Estimates for ideal, clean interfaces

Crystal; Theory; Separation work [J m⁻²]
cubic MgAg(100) on cubic PdCu3(100); ML-estimated r²SCAN+rVV10; 2.74